Machine-learning estimates, not calculations

4H-SiC in P63mc, Mn_C-C_i complex
functional: estimated HSE06
stabilization energy of the pair in Mn_C(+1) + C_i(+2) → Mn_C–C_i(+3): 0.8 eV